Estimated by a model fitted to DFT

Calculations on Au(i) [-1] in rhombohedral LiTaO3 with estimated r2SCAN yield a diffusion barrier of 1.24 eV.
With surrogate HSE06, we obtain for the 0 state of vacancy-assisted Hf on C sites (with V_C) in diamond a migration barrier of 9.26 eV.
Calculations on vacancy-mediated As_Te (V_Te partner), q = +1 in zinc-blende ZnTe with ML-predicted r2SCAN yield a migration barrier of 1.53 eV.
Calculations on Cu migration by the interstitial mechanism in SiC (P63mc) (4H, charge +2) with surrogate r2SCAN yield a hopping barrier for long-range diffusion of 1.34 eV.
Calculations on the -3 state of B_Y–V_Y pair in YOF (R-3m) (rhombohedral) with ML-predicted r2SCAN yield a diffusion barrier of 2.42 eV.
Calculations on the +3 state of the interstitial Ni atom in In2O3 (bixbyite) with ML-estimated HSE06 yield a migration barrier of 1.15 eV.
With estimated HSE06, we obtain for C_i^+4 in GeO2 (P42/mnm) (rutile) a migration enthalpy of 1.32 eV.
With ML-predicted HSE06, we obtain for the -2 state of diffusing O interstitials in Ge (Fd-3m) (diamond-cubic) a migration barrier of 1.38 eV.
With estimated HSE06, we obtain for the +2 state of Mn_int in silicon a migration energy of 0.8 eV.
With ML-estimated r2SCAN, we obtain for the interstitial Sb atom in charge state +1 in rutile SnO2 a diffusion barrier of 0.81 eV.
Calculations on arsenic migration by the vacancy mechanism in ZnS (F-43m) (zinc-blende, on S's site, paired with a vacancy of S, charge +1) with ML-predicted HSE06 yield an energy barrier for diffusion (excluding formation) of 1.93 eV.
With surrogate r2SCAN, we obtain for the interstitial Sb atom with charge +1 in MoS2 (bulk 2H) a kinetic barrier to long-range diffusion of 0.94 eV.